Output of a DFT surrogate

With ML-r2SCAN+rVV10, we obtain for P63/mmc Mg(0001) on I-42d CuGaTe2(110) an interface dipole barrier of -0.5 eV.
With ML-r2SCAN+rVV10, we obtain for cubic AcH2 (110) grown on tetragonal AlInP2 (112) [zincblende (110)] an interface dipole barrier of -2.7 eV.
With ML-r2SCAN+rVV10, we obtain for Fm-3m CsH(100) on Fm-3m Li2Te(111) an interface dipole barrier of -1.5 eV.
Calculations on cubic CsF (100) grown on hexagonal MgTe (11-20) with ML-r2SCAN+rVV10 yield an interface dipole barrier of -2.7 eV.
Calculations on cubic KMgF3 (100) grown on cubic ZrO2 (111) with ML-r2SCAN+rVV10 yield an interface dipole barrier of -0.5 eV.
Calculations on trigonal SnSe2 (0001) grown on cubic ZnS (111)A with ML-r2SCAN+rVV10 yield an interface dipole barrier of -0.1 eV.
Calculations on cubic LiZn (111) grown on cubic Cu3TaSe4 (110) with ML-r2SCAN+rVV10 yield an interface dipole barrier of -0.9 eV.
Calculations on P63/mmc Co(0001) on Fd-3m Si(110) with ML-r2SCAN+rVV10 yield an interface dipole barrier of 0.2 eV.
Calculations on hexagonal Sr (0001) grown on monoclinic Ga2Se3 (010) with ML-r2SCAN+rVV10 yield an interface dipole barrier of -1.6 eV.
With ML-r2SCAN+rVV10, we obtain for cubic NaCl (110) grown on rhombohedral RbLuS2 (0001) an interface dipole barrier of 0.9 eV.
With ML-r2SCAN+rVV10, we obtain for hexagonal La (0001) grown on monoclinic HfS3 (001) an interface dipole barrier of -1.2 eV.
With ML-r2SCAN+rVV10, we obtain for tetragonal AuI (001) grown on chalcopyrite CuAlTe2 (103), lattice match 4 an interface dipole barrier of -0.2 eV.
With ML-r2SCAN+rVV10, we obtain for tetragonal CaO2 (001) grown on cubic GaSb (100) an interface dipole barrier of 0.0 eV.
With ML-r2SCAN+rVV10, we obtain for hexagonal LiPd (10-11) grown on hexagonal SrAgP (0001) an interface dipole barrier of 1.4 eV.
With ML-r2SCAN+rVV10, we obtain for Fm-3m Co2FeAl(100) on F-43m SiC(100) an interface dipole barrier of -2.0 eV.
Calculations on triclinic Ca2V2O7 (001) grown on cubic InP (110) with ML-r2SCAN+rVV10 yield an interface dipole barrier of -0.8 eV.
Calculations on Pm-3m LaZn(110) on Pnma GeS(100) with ML-r2SCAN+rVV10 yield an interface dipole barrier of -0.9 eV.
Calculations on hexagonal Zn (0001) grown on rhombohedral BiFeO3 (11-20) with ML-r2SCAN+rVV10 yield an interface dipole barrier of -0.3 eV.
With ML-r2SCAN+rVV10, we obtain for AlB2-type YSi2 (11-20) grown on tetragonal YPO4 (110) an interface dipole barrier of 0.0 eV.
Calculations on hexagonal AlN (10-10) grown on orthorhombic InGaN2 (100) [wurtzite (11-20)] with ML-r2SCAN+rVV10 yield an interface dipole barrier of -0.1 eV.
Calculations on tetragonal CuGaS2 (110) grown on cubic GaAs (110) with ML-r2SCAN+rVV10 yield an interface dipole barrier of 0.3 eV.
With ML-r2SCAN+rVV10, we obtain for hexagonal MoTe2 (0001) grown on hexagonal ZnS (0001)B [4H polytype], lattice match 2 an interface dipole barrier of -0.1 eV.
Calculations on P63mc BeO(11-20) on P-3m1 Ge2Sb2Te5(0001) with ML-r2SCAN+rVV10 yield an interface dipole barrier of 0.1 eV.
With ML-r2SCAN+rVV10, we obtain for rhombohedral NaYS2 (10-14) grown on zircon-type HfSiO4 (101), lattice match 3 an interface dipole barrier of 0.7 eV.